Machine-learning estimates, not calculations

We ran ML-estimated DFT-HSE06 on a nearest-neighbor Al_{Hf}–Na_{i} pair in HfO2 (hafnium oxide) in Pca2_1, #29 and found that its association energy (positive = bound) for neutral defects is 5.58 eV.